Surrogate-model predictions

Calculations on a Cmcm TaB(010)/P4/mmm Sr₂Nb₅O₉(001) junction with ML-r2SCAN+rVV10 yield an interfacial work of separation of 2.5 J/m².